Surrogate-model predictions

estimated HSE06 gives the P_Hf-Ta_Hf pair in monoclinic HfO2 (remark: shallow levels aren't counted) a (-1/-2) level measured from the valence band maximum of 4.85 eV.
ML-predicted HSE06 gives substitutional Cl on the Si sublattice paired with a Cr atom at an interstitial site in 4H-SiC (remark: shallow levels aren't counted) a transition level above valence band (+1/0) of 1.88 eV.